Approximate values from a learned model for possibly hypothetical materials (not simulated directly).

ML-r²SCAN+rVV10 with HSE06 band edges run on BeZnTe₂ [Pmn2₁], substitutional palladium on the tellurium site, in the growth that favours it most (remark: further charges may be stable) finished: defect formation energy E^f for a mid-gap Fermi level = 2.12 eV
ML-r²SCAN with HSE06 band edges run on AsTeO₄Br [P2₁], oxygen self-interstitial, in the growth that favours it most (remark: further charges may be stable) finished: defect formation energy E^f for a mid-gap Fermi level = 1.78 eV
an ML model of the study of a defect (r²SCAN, against HSE06's band edges) run on silicon(IV) oxide [C2/c], zinc interstitial (remark: further charges may be stable) finished: E_form (mid-gap Fermi level, growth conditions favoring the defect) = 2.75 eV
ML-r²SCAN with HSE06 band edges run on rhombohedral dysprosium oxide fluoride, fluorine self-interstitial, in the growth that favours it most (remark: further charges may be stable) finished: defect formation energy E^f for a mid-gap Fermi level = 0.19 eV
ML-r²SCAN+rVV10 with HSE06 band edges run on germanium(IV) selenide [P2₁/c], substitutional chlorine on the selenium site, in the growth that favours it most (remark: further charges may be stable) finished: defect formation energy E^f for a mid-gap Fermi level = 0.99 eV
an ML model of the study of a defect (r²SCAN, against HSE06's band edges) run on spinel In₅AgS₈, substitutional tin on the indium site (remark: further charges may be stable) finished: E_form (mid-gap Fermi level, growth conditions favoring the defect) = -0.61 eV
ML-r²SCAN with HSE06 band edges run on orthorhombic CZSiS, substitutional rhodium on the silicon site, in the growth that favours it most (remark: further charges may be stable) finished: defect formation energy E^f for a mid-gap Fermi level = 1.93 eV
ML-r²SCAN with HSE06 band edges run on AlKCs₂Sb₂ [Ibam], substitutional neodymium on the potassium site, in the growth that favours it most (remark: further charges may be stable) finished: defect formation energy E^f for a mid-gap Fermi level = 0.98 eV
ML-r²SCAN with HSE06 band edges run on SnMgP₂ [P4/mbm], antisite phosphorus on the tin sublattice, in the growth that favours it most (remark: further charges may be stable) finished: defect formation energy E^f for a mid-gap Fermi level = 1.11 eV
an ML model of the study of a defect (r²SCAN, against HSE06's band edges) run on Ta₃YN₆ [P2₁/m], carbon interstitial (remark: further charges may be stable) finished: E_form (mid-gap Fermi level, growth conditions favoring the defect) = 1.35 eV
ML-r²SCAN+rVV10 with HSE06 band edges run on InSbAs₂PdS₅ [Cm], sulfur-site vacancy, in the growth that favours it most (remark: further charges may be stable) finished: defect formation energy E^f for a mid-gap Fermi level = 1.06 eV
ML-r²SCAN with HSE06 band edges run on Al₂SiO₅ [P1̄], substitutional scandium on the aluminum site, in the growth that favours it most (remark: further charges may be stable) finished: defect formation energy E^f for a mid-gap Fermi level = 0.87 eV
ML-r²SCAN with HSE06 band edges run on magnesium antimonate [P4₂/mnm], substitutional lithium on the magnesium site, in the growth that favours it most (remark: further charges may be stable) finished: defect formation energy E^f for a mid-gap Fermi level = 1.37 eV
ML-r²SCAN with HSE06 band edges run on SnTe₃O₈ [Ia3̄], substitutional phosphorus on the oxygen site, in the growth that favours it most (remark: further charges may be stable) finished: defect formation energy E^f for a mid-gap Fermi level = 5.78 eV
an ML model of the study of a defect (r²SCAN+rVV10, against HSE06's band edges) run on CuPS₃ [P4₂/mnm], substitutional silicon on the phosphorus site (remark: further charges may be stable) finished: E_form (mid-gap Fermi level, growth conditions favoring the defect) = 0.15 eV
an ML model of the study of a defect (r²SCAN+rVV10, against HSE06's band edges, with one trapped carrier's self-interaction removed) run on Cd3BeSe4 [P-43m], Li on Cd's site (remark: further charges may be stable) finished: E_form (mid-gap Fermi level, growth conditions favoring the defect) = 0.11 eV
ML-r²SCAN with HSE06 band edges run on V₂ZrCaO₈ [I4̄m2], substitutional lanthanum on the calcium site, in the growth that favours it most (remark: further charges may be stable) finished: defect formation energy E^f for a mid-gap Fermi level = -0.43 eV
ML-r²SCAN with HSE06 band edges run on Y2MgTe4 [R-3m], interstitial Mg, in the growth that favours it most (remark: further charges may be stable) finished: defect formation energy E^f for a mid-gap Fermi level = -0.28 eV
ML-r²SCAN with HSE06 band edges run on Zr₂CaO₂N₂ [R3̄m], oxygen self-interstitial, in the growth that favours it most (remark: further charges may be stable) finished: defect formation energy E^f for a mid-gap Fermi level = 3.18 eV
ML-r²SCAN with HSE06 band edges run on changchengite (IrBiS), sulfur-site vacancy, in the growth that favours it most (remark: further charges may be stable) finished: defect formation energy E^f for a mid-gap Fermi level = 2.41 eV
ML-r²SCAN with HSE06 band edges run on Sn₇TiO₁₆ [Immm], substitutional fluorine on the oxygen site, in the growth that favours it most (remark: further charges may be stable) finished: defect formation energy E^f for a mid-gap Fermi level = -0.89 eV
ML-r²SCAN with HSE06 band edges run on Ga₄GeO₈ [C2/m], antisite germanium on the gallium sublattice, in the growth that favours it most (remark: further charges may be stable) finished: defect formation energy E^f for a mid-gap Fermi level = -0.92 eV
ML-r²SCAN with HSE06 band edges run on SnGa₄ZrO₈ [I4/m], antisite tin on the zirconium sublattice, in the growth that favours it most (remark: further charges may be stable) finished: defect formation energy E^f for a mid-gap Fermi level = 0.55 eV
ML-r²SCAN+rVV10 with HSE06 band edges run on Sc₂GeTe₄ [R3̄m], tellurium-site vacancy, in the growth that favours it most (remark: further charges may be stable) finished: defect formation energy E^f for a mid-gap Fermi level = 2.57 eV